Approximate values from a learned model for real and hypothetical materials (not first-principles results)

Task: estimate the ML-DFT (r2SCAN) result for Sr3Au4In4 (space group Immm, no. 71).
Answer: bulk modulus B0 58 GPa

Task: estimate the ML-DFT (r2SCAN) result for WScAu (space group P4/mmm).
Answer: bulk modulus B0 158 GPa